Estimated by a model fitted to DFT

monoclinic HfO2, complex formed by Si at the O position and a Hf vacancy / surrogate HSE06 / binding energy (positive if they attract) (Si_O(+6) + v_Hf(-4) → Si_O–v_Hf(+2)): 8.07 eV
rutile GeO2 in #136, complex formed by a Ge vacancy and the Ni interstitial / surrogate HSE06 / binding energy (positive if they attract) (v_Ge(0) + Ni_i(+2) → v_Ge–Ni_i(+2)): 2.12 eV
C-type Sc2O3, complex formed by Al at the Sc position and Cl at the O position / surrogate HSE06 / binding energy (positive if they attract) (Al_Sc(0) + Cl_O(+1) → Al_Sc–Cl_O(+1)): 1.01 eV
4H-SiC in #186, complex formed by Ta at the Si position and a Si vacancy / ML-estimated HSE06 / binding energy (positive if they attract) (Ta_Si(0) + v_Si(-2) → Ta_Si–v_Si(-2)): 2.02 eV
h-BN, complex formed by Al at the B position and Ga at the N position / ML-predicted HSE06 / binding energy (positive if they attract) (Al_B(0) + Ga_N(-1) → Al_B–Ga_N(-1)): 0.97 eV
2H-MoS2 in P63/mmc, As on S's site next to Cl on S's site / estimated HSE06 / binding energy (positive if they attract) (As_S(-1) + Cl_S(0) → As_S–Cl_S(-1)): 0.06 eV
alpha-Al2O3, complex formed by C at the O position and Sb at the Al position / ML-HSE06 / binding energy (positive if they attract) (Fermi level at the valence band's top): -4.02 eV
tetragonal SrTiO3 in #140, complex formed by Ge at the Ti position and Mo at the Sr position / ML-HSE06 / binding energy (positive if they attract) (Ge_Ti(0) + Mo_Sr(0) → Ge_Ti–Mo_Sr(0)): -0.08 eV
α-quartz SiO2 in P3221, I on O's site next to S on O's site / ML-estimated HSE06 / binding energy (positive if they attract) (I_O(+1) + S_O(0) → I_O–S_O(+1)): 0.36 eV
cubic Y2O3 in #206, complex formed by Ga at the Y position and the Li interstitial / ML-HSE06 / binding energy (positive if they attract) (between neutral defects): 1.06 eV
α-Ge, complex formed by substitutional Ga and substitutional Te / ML-HSE06 / binding energy (positive if they attract) (Fermi level at the conduction band's bottom): 0.83 eV
monoclinic ZrO2, complex formed by Fe at the Zr position and I at the O position / surrogate HSE06 / binding energy (positive if they attract) (Fe_Zr(+1) + I_O(+3) → Fe_Zr–I_O(+4)): 0.46 eV